Read every value below as a machine-learned estimate of what the stated method would give, not as a calculation or measurement. Some random noise has been added.

Method: ML-estimated HSE06; property: pair binding strength (energy by which the neutral pair lies below its separate neutral constituents); structure: the first-neighbour pair formed by a single Ta interstitial and substitutional Mn in germanium; value: about 2.7 eV.
Method: ML-estimated HSE06; property: pairing energy (isolated neutral defects minus neutral pair, positive if bound); structure: Si (Fd-3m) containing a single Ta atom replacing Si and Nb on a host lattice site as nearest neighbours; value: 2.56 eV.
Density functional theory with ML-estimated HSE06 puts the neutral-state binding energy for a defect pair in BAs with H on the As sublattice next to substitutional Ag on the B site at about 2.8 eV.
At the ML-estimated r2SCAN level, the relaxed separation energy per unit area for the Ir(001)-on-Bi2O3(010) (bismite structure) interface carrying F at a coverage of 0.19 ML (remark: not checked against measurements) is 0.7 J/m2.
According to ML-estimated HSE06, the binding energy for the nearest-neighbour configuration of a vacancy left by a missing Si atom and Li on the Ge sublattice in SiGe (F-43m) (remark: all defects neutral) equals 2.1 eV.
Checked the ML-estimated HSE06 binding energy (energy released when two neutral defects form a neutral pair) for an extra Mo atom between lattice sites adjacent to an extra Nb atom between lattice sites in zinc-blende AlAs and got 1.3 eV.
Result for the F interstitial with the H_O substitutional defect as its nearest neighbour in orthorhombic Si2N2O, ML-estimated HSE06 level, binding energy (neutral pair relative to its separate neutral parts, positive if bound): 2.4 eV.
With ML-estimated HSE06, the pair binding energy (neutral charge states, negative if unbound) for a defect pair in rutile SnO2 with As on the O sublattice next to Li at a site normally held by Sn is 6.7 eV.
Using ML-estimated r2SCAN, we find that the separation energy per unit area (after relaxation, impurity kept on the side that minimizes the energy) for the interface between Pt(001) and Pd-ended delafossite-type PdCoO2(0001) containing 3.6 atoms of N per square nanometre (remark: not checked against measurements) is about 3.0 J/m².
Modelling the Mo(110)/TiN(110) (rock salt structure) junction incorporating 1.4e15 O atoms per square centimetre (remark: not checked against measurements) with ML-estimated r2SCAN, one finds that the work of adhesion (energy per area to part the interface into relaxed surfaces, leaving the impurity where the energy is lower) is about 2.5 J/m2.
For reference, the ML-estimated r2SCAN work of separation (relaxed separated slabs minus the joined interface, per unit area, with the impurity on its preferred side) for BaO-ended BaSnO3(001) (cubic perovskite structure) coated with Ru(0001), with 9.8e14 O atoms per square centimetre at the boundary (remark: not checked against measurements) is 0.2 J/m².
System: one As atom in place of a host Ge atom sitting between the Rh2Ge (Co2Si type) film and the Ge(111) surface (remark: an idealized interface); functional: ML-estimated r2SCAN; segregation energy (negative when the best interface site is more stable than a site inside the semiconductor): about -1.51 eV.
ML-estimated r2SCAN predicts the segregation energy per atom (most stable interface position minus a position inside the semiconductor) for As on the Si sublattice at the interface between YGe and Si(110) (remark: an idealized interface) to be -1.05 eV.
This section concerns a single Si atom replacing Ga in the first coordination shell of a single Mn atom replacing Ga in zinc-blende GaP, whose neutral complex binding energy in ML-estimated HSE06 is 0.8 eV.
Based on ML-estimated r2SCAN, the dopant segregation energy (positive if the dopant prefers the semiconductor interior to every interface site) for Er on Si(110) with a substitutional Bi atom at the interface (remark: an idealized interface) is estimated at -2.8 eV.
